# Properties predicted by machine learning for possibly hypothetical materials (not calculations)

Calculations on the (010) face of VYCuSe$_{2}$S in #63 (from the bulk band edges) with ML-HSE yield an ionization energy of 5.69 eV.
With ML-r²SCAN+rVV10 with HSE06 band edges, we obtain for F-43m InP(111)B on P63mc BeO(11-20) a valence-band offset (InP minus BeO) of 3.70 eV.
Calculations on CaTiMo(PO$_{4}$)$_{3}$ in #161 with ML-r²SCAN+U yield a bulk modulus B of 126 GPa.
Calculations on Ca/Mg site exchange in CaMgSnO$_{4}$ in #62 (charge: 0) with ML-r²SCAN yield an energy cost of swapping two nearby atoms of 0.46 eV.
With ML-r²SCAN, we obtain for YMg$_{2}$ in #21 a ħω_p of 3.43 eV.
With ML-HSE06 + spin-orbit coupling, we obtain for the MgSeTe (Te content 12.5%)–In$_{0.3125}$Al$_{0.6875}$As$_{0.5}$Sb$_{0.5}$ heterointerface grown on GaSb(001) (remark: this method failed a lab check) a valence-band offset (MgSe$_{0.875}$Te$_{0.125}$ minus In$_{0.3125}$Al$_{0.6875}$As$_{0.5}$Sb$_{0.5}$) of -1.60 eV.
With ML-HSE06 on a learned potential's paths, we obtain for O diffusion via vacancies in In$_{6}$WO$_{12}$ in #148 (ion charge: -2, path: the easiest) an activation barrier for hopping of 0.95 eV.
Calculations on Sc$_{2}$Ge$_{2}$SeF$_{13}$ in #143 with ML-r²SCAN+rVV10 yield a conduction-band effective mass of 9.9 m_0.
Calculations on amorphous As29Ga20Te51 with ML-r²SCAN with HSE06's shift (remark: a learned potential made the glass; this method failed a lab check) yield a predicted Tauc bandgap E$_{g}$ of 0.80 eV.
Calculations on TlFe$_{2}$F$_{6}$ in #62 (300 K) with ML-r²SCAN+U yield a phonon thermal conductivity of the isotopically pure crystal of 1.09 W m-1 K-1.
Calculations on amorphous Zr$_{0.34}$Ti$_{0.27}$Hf$_{0.21}$La$_{0.18}$O$_{1.91}$ with ML-r²SCAN (remark: a learned potential made the glass) yield a static relative permittivity of 23.7.
With ML-r²SCAN+rVV10 with HSE06 band edges, we obtain for H on the Se site (HSe) in Tl$_{2}$HfSe$_{3}$ in #11 (remark: further charges may be stable) an ε(0/+) − E$_{v}$ of 0.40 eV.